Learned estimates of DFT results:

With ML-r2SCAN with HSE06 band edges, we obtain for the Cr$_3$Ge–ZnTe(001) interface (remark: this method failed a lab check) an n-type SBH of 1.40 eV.